All results below come from a machine-learned surrogate that estimates what the named method would give; none is a calculation or measurement. Some random noise has been added.

Turning to Ti-ended Mn5Si3-type Ti5Si3(10-11) covered first with 2/3 ML of H and then with Pb(111) (remark: not checked against measurements), the estimated r2SCAN work of separation amounts to 0.94 J/m2.
The estimated r2SCAN prediction for the relaxed work of adhesion of Sn(100) on CuAl2-type Mo2B(101) with 1/4 ML of Al between them (remark: not checked against measurements) is 1.80 J/m2.
Modelling an interface holding N at a dose of 7.9e14 cm^-2 between Au(111) and Re-ended ReB2(0001) (rhenium diboride structure) (remark: not checked against measurements) with estimated r2SCAN, one finds that the work of separation (relaxed separated slabs minus the joined interface, per unit area, with the impurity on its preferred side) is about 0.7 J/m².
Within the estimated r2SCAN approximation, the relaxed separation work (lower of the values for leaving the impurity on the film or on the substrate) for Ir(001) bonded to Nb2C(01-11) (anti-CdI2 structure) with 2.8e14 B atoms per square centimetre in between (remark: not checked against measurements) takes the value about 4.26 J/m².
When Na(110)/B-ended aluminium diboride-type ZrB2(0001) with Cl at a coverage of 1.50 ML between film and substrate (remark: this method has passed no lab check, and failed one on pairs that react) is treated with estimated r2SCAN+rVV10, the interfacial work of separation is about 1.7 J/m2.
Evaluating the relaxed work of separation (cost per unit area of detaching the film, with the impurity on the more favourable face) for the Ru(0001)/Ga-ended Ti2GaC(0001) (211 MAX structure) interface after the addition of 5.3 B atoms per square nanometre (remark: this method has passed no lab check, and failed one on pairs that react) with estimated r2SCAN+rVV10 gives 4.3 J/m2.
